Estimates from a network trained on simulations for known or invented materials (not simulated directly).

- tetragonal Be1 Bi2 Co1 [P4/mmm]: ML-r²SCAN ΔH_f 0.26 eV per atom
- Cu, Ni at infinite dilution: ML-r²SCAN solution energy relative to the elemental solute 0.08 eV
- GeSiSe glass (atomic ratio Ge:Si:Se = 37:15:48): ML-r2SCAN+rVV10 (remark: a learned potential made the glass) mass density 4.28 g/cm3
- NdSe(100) deposited on Lu2Si2O7(110): ML-r2SCAN+rVV10 with HSE06 band edges (remark: this method failed a lab check; 4f levels left out) Φ_Bn 1.15 eV
- Al(001) on Co-ended CoSi(111) (FeSi structure): ML-r2SCAN+rVV10 (remark: this method failed a lab check) ideal work of separation 2.87 J m-2
- orthorhombic N2 Ni1 Ti3 [Immm]: ML-PBEsol bulk resistivity at room temperature 34.4 uOhm cm
- I4/mcm CuAl2(211) on F-43m ZnS(111)B, fit 3: ML-r2SCAN+rVV10 with HSE06 band edges (remark: this method failed a lab check) Φ_Bn 1.40 eV
- MgS0.9375Te0.0625/In0.375Ga0.625P on GaAs(001): ML-HSE06+SOC (remark: this method failed a lab check) E_c(second layer) - E_c(first layer) -0.35 eV
- RhSn2/InGaAs2(001) contact: ML-r²SCAN specific interfacial energy 0.85 J m-2
- amorphous HfO2–PdW interface: ML-r²SCAN (remark: a learned potential made the glass; this method failed a lab check) EWF 4.29 eV
- monoclinic C13H19AlCl2N2 [C2/c]: ML-HSE06 predicted energy band gap 4.73 eV
- monoclinic As2 Cr2 S7 Si1 (100) surface [P21/c]: ML-r²SCAN surface energy γ 0.08 J m-2
- Zr4Zn22Cu6Ni3 [Pm]: ML-r²SCAN B_0 123 GPa
- hexagonal Ca5 O14 V3 [P63/m]: ML-r²SCAN predicted energy band gap 0.49 eV
- P4/nmm LiOH(001) on P63/mmc MoS2(0001), fit 2: ML-r2SCAN+rVV10 (remark: this method failed a lab check) ideal work of separation 0.25 J m-2
- amorphous HfO2–crystalline Hf3YN4 interface: ML-r²SCAN (remark: a learned potential made the glass) unrelaxed W_ad 2.62 J m-2
- monoclinic Ba1 Cr2 O7 [P21]: ML-r²SCAN (remark: without LO-TO splitting) highest phonon wavenumber at q = 0 (without LO–TO splitting) 1037 cm⁻¹
- NbRh/N-terminated diamond(100) contact: ML-r²SCAN specific interfacial energy 2.70 J m-2
- junction between Ba0.5Sr0.5Zr0.25Sn0.75O3 and PbTi0.25Ge0.75O3, pseudomorphic on LaGaO3(001): an ML model of a dielectric-dependent hybrid+SOC (remark: this method failed a lab check) E_v(first layer) - E_v(second layer) -1.55 eV
- orthorhombic Ba1 Rh1 Sb1 (101) surface [Pnma]: ML-r²SCAN surface energy γ 0.45 J m-2
- Nb2Rh3Pd3 [Pmmm]: ML-r²SCAN plasma frequency 3.89 eV
- bilayer La2GeI2 (group 166): ML-r2SCAN+rVV10 (remark: this method failed a lab check) W_sep 0.197 J m-2
- monoclinic Al1 In1 O4 Zn1 [P2/m]: ML-r2SCAN+rVV10 shear elastic modulus 69 GPa
- In26Zn7.9Nb5.5O60.6 glass: ML-r²SCAN (remark: a learned potential made the glass) DC dielectric constant 17.9
- Hf25.2Y5.6Al4.2O65 glass: ML-r2SCAN+rVV10 (remark: a learned potential made the glass) E 145 GPa
- P-4m2 AlInAs2(001) [zincblende (100)] on Cmce KO(110): ML-r2SCAN+rVV10 with HSE06 band edges E_v(film) - E_v(substrate) 1.13 eV
- amorphous Al28Sb5Se67: an ML model of a learned potential mass density 4.02 g/cm3
- GeTeSe glass (atomic ratio Ge:Te:Se = 21:60:19): an ML model of a learned potential mass density 5.06 g/cm3
- hexagonal Mo2 N3 Sc1 (10-10) surface [P63/mmc]: ML-r²SCAN work function 3.65 eV
- rhombohedral Al2 O3 Ti5 [R-3m], Al_Ti + Ti_Al antisite pair, charge: 0: ML-r²SCAN swap energy ΔE_swap for two nearby atoms 1.97 eV
- amorphous Sc41Ni33Al26 oxide: ML-HSE06 (remark: a learned potential made the glass) predicted electronic band gap taking tail states into account 4.65 eV
- trigonal Ge1 S24 Sn11 [P-3m1]: ML-r²SCAN B_0 30.6 GPa